Formula & Space group & Theory & in-plane (ab) electron effective mass [m₀] \\
\hline
AcAlCrO6 & P312 & ML-DFT-r2SCAN & 2.70 \\
tetragonal Cl$_4$I$_2$PtRb$_2$ & #139 & ML-r2SCAN+rVV10 & 0.76 \\
Na2TlUCl6 & R3 & ML-r2SCAN+U & 3.4 \\
tetragonal Ag$_2$BaP$_4$S$_{12}$ & #82 & ML-DFT-r2SCAN & 3.1 \\
Na3CrO3F3 & R3 & ML-DFT-r2SCAN & 5.6 \\
tetragonal O$_5$PdRaSc$_2$ & #127 & ML-DFT-r2SCAN & 5.1 \\
rhombohedral BiNi$_2$O$_6$Sn & #146 & ML-r2SCAN+U & 0.89 \\
rhombohedral NiO$_3$Zr & #148 & ML-r2SCAN+U & 6.9 \\
rhombohedral F$_3$Na$_3$O$_3$W & #146 & ML-DFT-r2SCAN & 2.56 \\
rhombohedral Br$_6$CsGe$_2$In & #146 & ML-r2SCAN+rVV10 & 0.68 \\
rhombohedral Al$_2$O$_{18}$Se$_6$Sr$_3$ & #167 & ML-DFT-r2SCAN & 2.28 \\
tetragonal AlLi$_7$O$_8$ & #141 & ML-DFT-r2SCAN & 1.67 \\
tetragonal BeS$_2$Sr & #129 & ML-r2SCAN+rVV10 & 0.34 \\
tetragonal InO$_6$SSc & #102 & ML-DFT-r2SCAN & 0.66 \\
tetragonal LaO$_4$V & #88 & ML-DFT-r2SCAN & 2.63 \\
tetragonal AsCa$_2$OSbSr$_2$ & #107 & ML-r2SCAN+rVV10 & 0.177 \\
BRhTeO6 & P-31c & ML-DFT-r2SCAN & 1.21 \\
GdHClF & R-3m & ML-r2SCAN+rVV10 & 26.4 \\
Sr2YTaO6 & R-3 & ML-DFT-r2SCAN & 0.89 \\
CuIn5Se8 & P-42m & ML-r2SCAN+rVV10 & 0.122 \\
trigonal ordered Cs$_{0.5}$K$_{0.5}$Te$_{0.5}$Se$_{0.5}$ & #156 & ML-r2SCAN+rVV10 & 1.46 \\
tetragonal Br$_2$CsF & #123 & ML-r2SCAN+rVV10 & 2.46 \\
V2ZnRhO6 & R3 & ML-DFT-r2SCAN & 3.8 \\
KTcO2H4 & P-421m & ML-r2SCAN+rVV10 & 4.5 \\